amorphous As40Sb18Se42
functional: ML-r2SCAN
remark: a learned potential made the glass
zero-frequency dielectric constant: 17.7

a-Te9Se91 (at.%)
functional: ML-r2SCAN
remark: a learned potential made the glass
zero-frequency dielectric constant: 10.2

a-Ge6Si25S69 (at.%)
functional: ML-r2SCAN
remark: a learned potential made the glass
zero-frequency dielectric constant: 4.73

a-B2O3–SiO2–Al2O3 (38.4 mol% B2O3, 55.1 mol% SiO2, 6.5 mol% Al2O3)
functional: ML-r2SCAN
remark: a learned potential made the glass
zero-frequency dielectric constant: 3.73

amorphous Te56Ti44 oxide
functional: ML-r2SCAN
remark: a learned potential made the glass
zero-frequency dielectric constant: 24.3

a-Hf0.59Zr0.21Sc0.2O1.09N0.54
functional: ML-r2SCAN
remark: a learned potential made the glass
zero-frequency dielectric constant: 24.3

a-Al2O3–Ga2O3–GeO2 (45.1 mol% Al2O3, 31.9 mol% Ga2O3, 23 mol% GeO2)
functional: ML-r2SCAN
remark: a learned potential made the glass
zero-frequency dielectric constant: 9.6

a-Al2O3–In2O3–SnO2 (35 mol% Al2O3, 31.7 mol% In2O3, 33.3 mol% SnO2)
functional: ML-r2SCAN
remark: a learned potential made the glass
zero-frequency dielectric constant: 12.7

a-Sb51Se49 (at.%)
functional: ML-r2SCAN
remark: a learned potential made the glass
zero-frequency dielectric constant: 31.3

a-P2O5–Nb2O5–TeO2 (80.2 mol% P2O5, 8.5 mol% Nb2O5, 11.3 mol% TeO2)
functional: ML-r2SCAN
remark: a learned potential made the glass
zero-frequency dielectric constant: 7.7

a-Al2O3–TiO2–ZrO2–HfO2 (48.1 mol% Al2O3, 29.6 mol% TiO2, 13.3 mol% ZrO2, 8.9 mol% HfO2)
functional: ML-r2SCAN
remark: a learned potential made the glass
zero-frequency dielectric constant: 13.7

a-Sr84H16 (at.%, density 2.041 g/cm³)
functional: ML-r2SCAN
remark: a learned potential made the glass
zero-frequency dielectric constant: 13.5

a-Ta2O5–HfO2–ZrO2 (65.3 mol% Ta2O5, 24.8 mol% HfO2, 9.9 mol% ZrO2)
functional: ML-r2SCAN
remark: a learned potential made the glass
zero-frequency dielectric constant: 18.9

a-Al0.73Ta0.27O1.4N0.25
functional: ML-r2SCAN
remark: a learned potential made the glass
zero-frequency dielectric constant: 11.9

a-W63N37 (at.%, density 2.607 g/cm³)
functional: ML-r2SCAN
remark: a learned potential made the glass
zero-frequency dielectric constant: 17.1

a-Si8Te13Se79 (at.%)
functional: ML-r2SCAN
remark: a learned potential made the glass
zero-frequency dielectric constant: 10.6

a-Ge30Te7Se63 (at.%)
functional: ML-r2SCAN
remark: a learned potential made the glass
zero-frequency dielectric constant: 8.8

a-Si0.46Bi0.41Zr0.13O1.35N0.3
functional: ML-r2SCAN
remark: a learned potential made the glass
zero-frequency dielectric constant: 15.5

a-In2O3–WO3–BaO–HfO2 (22 mol% In2O3, 31.7 mol% WO3, 28 mol% BaO, 18.3 mol% HfO2)
functional: ML-r2SCAN
remark: a learned potential made the glass
zero-frequency dielectric constant: 14.1

a-ZrO2–BaO–TiO2 (42 mol% ZrO2, 33 mol% BaO, 25 mol% TiO2)
functional: ML-r2SCAN
remark: a learned potential made the glass
zero-frequency dielectric constant: 18.1

a-Ca0.52Al0.48O0.36N0.59
functional: ML-r2SCAN
remark: a learned potential made the glass
zero-frequency dielectric constant: 13.2

amorphous Ni57Pb29La14 oxynitride with 35% N
functional: ML-r2SCAN
remark: a learned potential made the glass
zero-frequency dielectric constant: 19.3

a-Ge21Te48Se31 (at.%)
functional: ML-r2SCAN
remark: a learned potential made the glass
zero-frequency dielectric constant: 16.9

a-Ge43As35S22 (at.%)
functional: ML-r2SCAN
remark: a learned potential made the glass
zero-frequency dielectric constant: 19.8

amorphous Al61B25Ge8Ca6 oxide
functional: ML-r2SCAN
remark: a learned potential made the glass
zero-frequency dielectric constant: 7.5

amorphous Al42H30C17N11 at 2.464 g/cm³
functional: ML-r2SCAN
remark: a learned potential made the glass
zero-frequency dielectric constant: 9.7

a-SnO2-TeO2-SiO2 (molar ratio 42:39:19)
functional: ML-r2SCAN
remark: a learned potential made the glass
zero-frequency dielectric constant: 13.0

a-La22Se78 (at.%)
functional: ML-r2SCAN
remark: a learned potential made the glass
zero-frequency dielectric constant: 18.3

a-TiO2–HfO2–Al2O3 (52.6 mol% TiO2, 42.1 mol% HfO2, 5.3 mol% Al2O3)
functional: ML-r2SCAN
remark: a learned potential made the glass
zero-frequency dielectric constant: 22.2

a-B2O3–SiO2–Sc2O3 (28.5 mol% B2O3, 54 mol% SiO2, 17.5 mol% Sc2O3)
functional: ML-r2SCAN
remark: a learned potential made the glass
zero-frequency dielectric constant: 6.20

a-TiO2–Al2O3–ZrO2 (63.5 mol% TiO2, 19.8 mol% Al2O3, 16.8 mol% ZrO2)
functional: ML-r2SCAN
remark: a learned potential made the glass
zero-frequency dielectric constant: 20.8

a-Sr20As12P9Se59 (at.%)
functional: ML-r2SCAN
remark: a learned potential made the glass
zero-frequency dielectric constant: 13.4